Estimated by a model fitted to DFT

{"compound": "TaC(100)/FePt(001)", "method": "ML-predicted r²SCAN+rVV10", "work of separation (WoS) [J/m2]": 3.5}
{"compound": "Pbam Ti9Se2(010) on Pm-3n Mo3Ge(100)", "method": "ML-predicted r²SCAN+rVV10", "work of separation (WoS) [J/m2]": 3.3}
{"compound": "Pbcn W2C(010) on I-42m Cu2ZnGeSe4(101)", "method": "ML-predicted r²SCAN+rVV10", "remark": "this method failed a lab check: work of separation", "work of separation (WoS) [J/m2]": 2.7}
{"compound": "BaS3(100)/SrF2(111)", "method": "ML-predicted r²SCAN+rVV10", "work of separation (WoS) [J/m2]": 0.5}
{"compound": "Er(0001)/K2PtS2(001)", "method": "ML-predicted r²SCAN+rVV10", "remark": "this method failed a lab check: work of separation", "work of separation (WoS) [J/m2]": 0.6}
{"compound": "Mg(0001)/Ac(110)", "method": "ML-predicted r²SCAN+rVV10", "work of separation (WoS) [J/m2]": 1.3}
{"compound": "Rb2PtS2(001)/Sb2Se3(101)", "method": "ML-predicted r²SCAN+rVV10", "work of separation (WoS) [J/m2]": 0.3}
{"compound": "Pt(111) on IrO2(100) (rutile structure)", "method": "ML-predicted r²SCAN+rVV10", "remark": "this method has passed no lab check, and failed one on pairs that react", "interfacial cleavage energy [J/m2]": 2.5}
{"compound": "Pnma Cr3C2(001) on Pm-3m YMg(110)", "method": "ML-predicted r²SCAN+rVV10", "work of separation (WoS) [J/m2]": 3.4}
{"compound": "MnIr(112)/MgAu(110)", "method": "ML-predicted r²SCAN+rVV10", "work of separation (WoS) [J/m2]": 3}
{"compound": "Pd16S7(110)/LaZn(110)", "method": "ML-predicted r²SCAN+rVV10", "work of separation (WoS) [J/m2]": 3.3}
{"compound": "Fd-3m ZrMo2(110) on Pnma Ca3SiO(100)", "method": "ML-predicted r²SCAN+rVV10", "remark": "this method failed a lab check: work of separation", "work of separation (WoS) [J/m2]": 1.7}
{"compound": "ThN(111)/Co2MnSi(111)", "method": "ML-predicted r²SCAN+rVV10", "work of separation (WoS) [J/m2]": 4.1}
{"compound": "Cr3C(010)/tetragonal GeO2(110)", "method": "ML-predicted r²SCAN+rVV10", "remark": "this method failed a lab check: work of separation", "work of separation (WoS) [J/m2]": 3}
{"compound": "CrSb(10-10)/HfGeTe4(010)", "method": "ML-predicted r²SCAN+rVV10", "remark": "this method failed a lab check: work of separation", "work of separation (WoS) [J/m2]": 0.7}
{"compound": "Cu3Au(111) on a MoSi2(110) substrate", "method": "ML-predicted r²SCAN+rVV10", "remark": "this method has passed no lab check, and failed one on pairs that react", "interfacial cleavage energy [J/m2]": 3.1}
{"compound": "Pd(110)/SrHfO3(010)", "method": "ML-predicted r²SCAN+rVV10", "remark": "this method failed a lab check: work of separation", "work of separation (WoS) [J/m2]": 1.8}
{"compound": "BaAg2(011)/Ir(111)", "method": "ML-predicted r²SCAN+rVV10", "work of separation (WoS) [J/m2]": 2.5}
{"compound": "Cu15Si4(100)/Ru(0001)", "method": "ML-predicted r²SCAN+rVV10", "work of separation (WoS) [J/m2]": 3.9}
{"compound": "Zn(0001) on a W-terminated W2B(001) substrate", "method": "ML-predicted r²SCAN+rVV10", "remark": "this method has passed no lab check, and failed one on pairs that react", "interfacial cleavage energy [J/m2]": 3.5}
{"compound": "P-6m2 WC(10-10) on R-3m Ca2AsI(0001)", "method": "ML-predicted r²SCAN+rVV10", "remark": "this method failed a lab check: work of separation", "work of separation (WoS) [J/m2]": 0.4}
{"compound": "Pm-3m TmIn3(110) on P63/mmc VP(10-10)", "method": "ML-predicted r²SCAN+rVV10", "work of separation (WoS) [J/m2]": 1.9}
{"compound": "CdZnTe2(100) [zincblende (110)]/KCl(110)", "method": "ML-predicted r²SCAN+rVV10", "work of separation (WoS) [J/m2]": 0.5}
{"compound": "ScPd3(100)/FeSi(100)", "method": "ML-predicted r²SCAN+rVV10", "remark": "this method failed a lab check: work of separation", "work of separation (WoS) [J/m2]": 3.6}